These calculated values have been blurred a little, so none is exact

| Compound | Symmetry | Case | Theory | Remark | Result |
|---|---|---|---|---|---|
| 4H-SiC | P63mc | N on C's site next to O on C's site | approximate HSE | - | transition level above valence band (+3/+2) 1.39 eV |
| baddeleyite-type hafnium dioxide | - | N_O-Sn_Hf pair | approximate HSE | - | transition level above valence band (+2/+1) 1.64 eV |
| beta-trisilicon tetranitride | P6_3/m, #176 | C_Si-Ge_Si pair | approximate HSE | - | transition level above valence band (0/-1) 4.08 eV |
| ordered Hf0.5Zr0.5O2 | Pc, #7 | Al_Hf-Al_Hf pair, compositionally ordered alloy | approximate HSE | the host may rearrange around Al_Hf–Al_Hf(0) | transition level above valence band (0/-2) 1.71 eV |
| low quartz (silicon dioxide) | - | H_i-H_i pair | approximate HSE | the host may rearrange around H_i–H_i(-2) | transition level above valence band (0/-2) 7.48 eV |
| wurtzite aluminium nitride | - | B_Al-S_N pair | approximate HSE | - | transition level above valence band (+1/-1) 5.33 eV |
| alpha-gallium(III) nitride | - | Mg_Ga-P_N pair | approximate HSE | Mg_Ga–P_N can rearrange into a lower defect | transition level above valence band (0/-1) 1.12 eV |
| cubic diamond (carbon) | - | As_C-P_C pair | approximate HSE | As_C–P_C(0) has rearranged away from the named sites; the host may rearrange around As_C–P_C(0) | transition level above valence band (+2/0) 2.76 eV |
| 2H-WSe2 | P63/mmc | W vacancy | approximate HSE | - | transition level above valence band (-2/-3) 1.5 eV |
| cuprite dicopper oxide | - | Zn_Cu | approximate HSE | - | transition level above valence band (+1/0) 1.38 eV |
| β-gallia | C2/m, #12 | Li_Ga-Zr_Ga pair | approximate HSE | - | transition level above valence band (+2/+1) 0.68 eV |
| monoclinic zirconium oxide | - | F_O-Sc_Zr pair | approximate HSE | - | transition level above valence band (+1/0) 0.62 eV |
| alpha-Al2O3 | R-3c | C on Al's site next to Cl on O's site | approximate HSE | a lower state of C_Al–Cl_O(+3) may be missing; C_Al–Cl_O can rearrange into a lower defect | transition level above valence band (+3/+2) 0.81 eV |
| zinc-blende GaAs | F-43m | O on As's site next to a vacancy of As | approximate HSE | the host may rearrange around O_As–v_As(0); O_As–v_As(-2) can rearrange into a lower defect; the host may rearrange around O_As–v_As(-2); O_As–v_As can rearrange into a lower defect | transition level above valence band (0/-2) 0.92 eV |
| diamond-cubic germanium | - | Al_Ge-Ga_Ge pair | approximate HSE | Al_Ge–Ga_Ge(-1) may not be converged | transition level above valence band (-1/-2) 0.34 eV |
| α-quartz germanium oxide | P3_121, #152 | Al_Ge-H_i pair | approximate HSE | - | transition level above valence band (+1/0) 0.24 eV |